These calculated values have been blurred a little, so none is exact.

[approximate DFT-r2SCAN] The upper bound on the migration barrier (in all three dimensions) for diffusion of yttrium-site boron via yttrium vacancies in rhombohedral YOF (R-3m, rhombohedral, q = -3) (remark: The lowest form's or the saddle's largest moves, in the smaller cell and then in HSE06, add up to over 0.8 Å, so HSE06's value is less sure) is about 3.67 eV.
Result for wide sample 7 of the contact of amorphous Ti0.50Si0.50 on silicon with Si replaced by Se at plane 4, site 8 (4 Si neighbours), approximate HSE06+SOC level, segregation energy from the bulk: -0.8 eV.
Property: unrelaxed work of separation; system: BeCo on amorphous HfO2 (remark: a learned potential made the glass); approximate DFT-r2SCAN value: about 3.33 J/m².
With approximate DFT-r2SCAN, the segregation energy (from the interior of Al0.25Ga0.75As) for F as an interstitial at the interface of Al0.25Ga0.75As on GaAs(001) (1.56×10¹⁴ per cm²) is 0.0 eV.
Here the binding energy (positive if they attract) (C_O(-1) + C_O(-1) → C_O–C_O(-2)) for a nearest-neighbor C(O)–C(O) pair in beta-Ga2O3 (C2/m) is given by approximate DFT-r2SCAN as about 2.98 eV.
If you need the binding energy (positive if they attract) (Si_As(-1) + v_As(+1) → Si_As–v_As(0)) for a nearest-neighbor Si(As)–V(As) pair in zinc-blende GaAs (remark: v_As can rearrange into a lower defect), approximate DFT-r2SCAN gives about 0.18 eV.
The approximate DFT-HSE06 functional places the top of the highest hop in which the guest moves for diffusion of silicon-site nitrogen via silicon vacancies in cubic SiC (F-43m, 3C, q = +1, unpaired electrons: 2) (remark: In r2SCAN a form with the empty site further from the guest, or the host further rearranged, lies up to 0.4 eV below the lowest compact form; In r2SCAN the search met a form with two or more host atoms on other elements' sites, 6.0 eV under the path's top; The r2SCAN search in 128 sites also met a path whose top is at only about 4.5 eV) at 5.07 eV.
The hole barrier from the first layer into the second for the In0.0625Al0.3125Ga0.625As/AlGaAs (Al fraction 0.125) heterojunction, pseudomorphic on GaAs(110), according to approximate HSE06+SOC, is 0.0 eV.
What does approximate DFT-HSE06 give for the top of the highest hop in which the guest moves of diffusion of titanium-site tungsten via titanium vacancies in tetragonal TiO2 (titanium oxide) (P4_2/mnm, rutile, q = -2)? 2.1 eV.
In the approximate LDA (Quantum ESPRESSO, on a learned potential's structure, mesh ang: 45) description of a Σ11(113) grain boundary in Rh with H in hole 1 and H in hole 2, the segregation energy per defect is -0.3 eV.
The approximate DFT-HSE06 number for the migration barrier (in all three dimensions) of Ni migration by the interstitial mechanism in BN (F-43m, zinc-blende, charge 0) is 1.15 eV.
What does approximate HSE06+SOC give for the electron barrier from the first layer into the second of ZnS0.25Te0.75/Hg0.5625Zn0.4375Se0.6875Te0.3125 on CdS0.5625Se0.4375(001)? -1.37 eV.
We report the approximate DFT-r2SCAN segregation energy (from the interior of Ge) for a substitutional Be impurity (Ge or Si site) at the Ge-on-Si(110) interface (0.8 × 10¹⁴ atoms per square centimeter) as about 0.13 eV.
Turning to Al on Si's site next to Ge on Si's site in α-quartz SiO2 (P3221), the approximate DFT-HSE06 binding energy (positive if they attract) (Fermi level at the valence band's top) amounts to about -0.4 eV.
The table lists the approximate DFT-r2SCAN binding energy (positive if they attract) (Zn_Ga(-1) + Ga_i(+3) → Zn_Ga–Ga_i(+2)) for a nearest-neighbor Zn(Ga)–Ga(i) pair in wurtzite GaN (P6_3mc) (remark: Zn_Ga–Ga_i(+2) has rearranged away from the named sites) as about 3.7 eV.
The approximate r2SCAN (Ansatz, unrelaxed) result for the shift of the electron barrier of the Sn dopant occupying Si site 1 in plane 1 of an amorphous Ti0.50Si0.50 contact to Si (3 Ti and 3 Si nearest neighbors, sample 11) is about -0.04 eV.
Question: For a nearest-neighbor As(Ga)–H(i) pair in ZB GaAs, what is the metastable transition level below conduction band (0/-1) in approximate DFT-HSE06? Answer: 0.40 eV.
Using approximate PBE0, we find that the transition level above valence band (+1/-2) for a nearest-neighbor N(O)–Y(Hf) pair in monoclinic HfO2 (remark: the host may rearrange around N_O–Y_Hf(+1)) is about 2.93 eV.
